Estimates, from a fitted model

# ML-estimated Debye characteristic temperature [kelvin]; ML-estimated formation enthalpy [eV/atom]; ML-estimated room-temperature thermal conductivity [W m⁻¹ K⁻¹]
strontium calcium palladium oxide Sr$_{3}$CaPdO$_{6}$ = 420, -2.55, 1.89
Ni-Pt compound Ni$_{0.8}$Pt$_{0.2}$ = 380, -0.08, 99
ZrHfTiAlMo = 280, -0.33, 13.6
praseodymium silver boride PrAgB$_{2}$ = 350, -0.36, 17.8
hafnium tantalum titanium nitride HfTaTiN$_{3}$ = 540, -1.65, 22.3
gallium rhodium selenide Ga$_{2}$RhSe = 270, -0.56, 5.0
Mg(MoSn)6 = 350, -0.06, 4.80
LaGePd$_{2}$ = 210, -0.90, 9.3
Be-Ga compound Be$_{17}$Ga$_{2}$ = 970, -0.03, 71
Si$_{10}$Lu$_{5}$Pd$_{4}$ = 350, -0.80, 15.7
ZnAg$_{2}$(PS$_{3}$)$_{2}$ = 230, -0.41, 0.71
SmNi4Ag = 330, -0.26, 27.0
SmCo2Si2 = 450, -0.74, 33.0
niobium iridium antimonide NbIr$_{2}$Sb$_{2}$ = 230, -0.33, 8.7
Ba-Ni-Bi compound BaNi$_{2}$Bi$_{2}$ = 160, -0.40, 9.7
Sn-Rh-Co-Ni compound Sn$_{1.01}$Rh$_{0.0495}$Co$_{0.4455}$Ni$_{0.495}$ = 310, -0.21, 22.2